ML estimates for known or invented materials (not first-principles results)

[ML-r2SCAN+rVV10 with HSE06 band edges] ZrSiSe–single-layer WS₂ interface (remark: this method failed a lab check): electron barrier height = 1.16 eV
[ML-r2SCAN+rVV10 with HSE06 band edges] Ta₂Se–single-layer PtS₂ interface (remark: this method failed a lab check): electron barrier height = 0.45 eV
[ML-r2SCAN+rVV10 with HSE06 band edges] PdTe₂–single-layer InSe interface (remark: this method failed a lab check): electron barrier height = 0.66 eV
[ML-r2SCAN+rVV10 with HSE06 band edges] NbC(100)–single-layer GaSe interface (remark: this method failed a lab check): electron barrier height = 0.38 eV
[ML-r2SCAN+rVV10 with HSE06 band edges] monolayer WSe2 on Sb(01-12) (remark: this method failed a lab check): electron barrier height = 0.75 eV
[ML-r2SCAN+rVV10 with HSE06 band edges] Nb(110)–single-layer GaTe interface (remark: this method failed a lab check): electron barrier height = 0.62 eV
[ML-r2SCAN+rVV10 with HSE06 band edges] Ag(110)–single-layer GaSe interface (remark: this method failed a lab check): electron barrier height = 0.53 eV
[ML-r2SCAN+rVV10 with HSE06 band edges] Pd(100)–single-layer antimonene interface (remark: this method failed a lab check): electron barrier height = 1.02 eV
[ML-r2SCAN+rVV10 with HSE06 band edges] RhTe₂–single-layer PtS₂ interface (remark: this method failed a lab check): electron barrier height = 0.88 eV
[ML-r2SCAN+rVV10 with HSE06 band edges] monolayer Bi2Se3 on IrO2(110) (remark: this method failed a lab check): electron barrier height = -0.23 eV
[ML-r2SCAN+rVV10 with HSE06 band edges] monolayer PtSe2 on 1T-TaSe2 (remark: this method failed a lab check): electron barrier height = 0.86 eV
[ML-r2SCAN+rVV10 with HSE06 band edges] TaC(100)–single-layer MoSi₂N₄ interface (remark: this method failed a lab check): electron barrier height = 0.01 eV
[ML-r2SCAN+rVV10 with HSE06 band edges] TiS₂–single-layer GaTe interface (remark: this method failed a lab check): electron barrier height = 1.81 eV
[ML-r2SCAN+rVV10 with HSE06 band edges] Au(110)–single-layer PbI₂ interface (remark: this method failed a lab check): electron barrier height = 0.14 eV
[ML-r2SCAN+rVV10 with HSE06 band edges] monolayer α-In2Se3 (octahedral In down) on Sb(0001) (remark: this method failed a lab check): electron barrier height = -0.39 eV
[ML-r2SCAN+rVV10 with HSE06 band edges] Pt(111)–single-layer HfSe₂ interface (remark: this method failed a lab check): electron barrier height = 0.49 eV
[ML-r2SCAN+rVV10 with HSE06 band edges] monolayer GaTe on Ir(111) (remark: this method failed a lab check): electron barrier height = 0.82 eV
[ML-r2SCAN+rVV10 with HSE06 band edges] monolayer MoSSe (Se side down) on Ti(10-11) (remark: this method failed a lab check): electron barrier height = 0.94 eV
[ML-r2SCAN+rVV10 with HSE06 band edges] ZrSiS–single-layer SnS interface (remark: this method failed a lab check): electron barrier height = 1.63 eV
[ML-r2SCAN+rVV10 with HSE06 band edges] TiSe₂–single-layer WSe₂ interface (remark: this method failed a lab check): electron barrier height = 1.80 eV
[ML-r2SCAN+rVV10 with HSE06 band edges] monolayer Bi2Te3 on Zn(10-10) (remark: this method failed a lab check): electron barrier height = -0.64 eV
[ML-r2SCAN+rVV10 with HSE06 band edges] ZrSiTe–single-layer InSe interface (remark: this method failed a lab check): electron barrier height = 0.86 eV
[ML-r2SCAN+rVV10 with HSE06 band edges] PtTe–single-layer MoSe₂ interface (remark: this method failed a lab check): electron barrier height = 1.01 eV
[ML-r2SCAN+rVV10 with HSE06 band edges] TiTe₂–single-layer WSSe (Se side down) interface (remark: this method failed a lab check): electron barrier height = 1.63 eV